{"formula": "ML α-In2Se3 (octahedral In down)/Zn(0001) interface", "xc": "ML-r²SCAN+rVV10 with HSE06 band edges", "remark": "this method failed a lab check", "n-type SBH [eV]": -0.52}
{"formula": "ML ZrS2/Zr(0001) interface", "xc": "ML-r²SCAN+rVV10 with HSE06 band edges", "remark": "this method failed a lab check", "n-type SBH [eV]": 0.56}
{"formula": "monolayer Sb2Te3 on Ta2Se", "xc": "ML-r²SCAN+rVV10 with HSE06 band edges", "remark": "this method failed a lab check", "n-type SBH [eV]": -0.25}
{"formula": "ML PtSe2/Sb(0001) interface", "xc": "ML-r²SCAN+rVV10 with HSE06 band edges", "remark": "this method failed a lab check", "n-type SBH [eV]": 0.41}
{"formula": "ML HfS2/Pb(110) interface", "xc": "ML-r²SCAN+rVV10 with HSE06 band edges", "remark": "this method failed a lab check", "n-type SBH [eV]": 0.24}
{"formula": "ML Bi2Te3/NiAl(110) interface", "xc": "ML-r²SCAN+rVV10 with HSE06 band edges", "remark": "this method failed a lab check", "n-type SBH [eV]": -0.73}
{"formula": "ML GaS/Al(100) interface", "xc": "ML-r²SCAN+rVV10 with HSE06 band edges", "remark": "this method failed a lab check", "n-type SBH [eV]": 0.84}
{"formula": "ML antimonene/Pb(100) interface", "xc": "ML-r²SCAN+rVV10 with HSE06 band edges", "remark": "this method failed a lab check", "n-type SBH [eV]": 0.68}
{"formula": "ML MoSi2N4/VTe2 interface", "xc": "ML-r²SCAN+rVV10 with HSE06 band edges", "remark": "this method failed a lab check", "n-type SBH [eV]": 1.12}
{"formula": "ML SnO/RhTe2 interface", "xc": "ML-r²SCAN+rVV10 with HSE06 band edges", "remark": "this method failed a lab check", "n-type SBH [eV]": 2.22}
{"formula": "monolayer h-BN on Ta2Se", "xc": "ML-r²SCAN+rVV10 with HSE06 band edges", "remark": "this method failed a lab check", "n-type SBH [eV]": 2.65}
{"formula": "ML MoS2/Fe(110) interface", "xc": "ML-r²SCAN+rVV10 with HSE06 band edges", "remark": "this method failed a lab check", "n-type SBH [eV]": 0.76}
{"formula": "monolayer WSSe (S side down) on Al(100)", "xc": "ML-r²SCAN+rVV10 with HSE06 band edges", "remark": "this method failed a lab check", "n-type SBH [eV]": 0.51}
{"formula": "ML SnSe2/Mo(111) interface", "xc": "ML-r²SCAN+rVV10 with HSE06 band edges", "remark": "this method failed a lab check", "n-type SBH [eV]": 0.34}
{"formula": "monolayer PbI2 on Ag(100)", "xc": "ML-r²SCAN+rVV10 with HSE06 band edges", "remark": "this method failed a lab check", "n-type SBH [eV]": -0.25}
{"formula": "ML TiS3/TaSe2 interface", "xc": "ML-r²SCAN+rVV10 with HSE06 band edges", "remark": "this method failed a lab check", "n-type SBH [eV]": 0.79}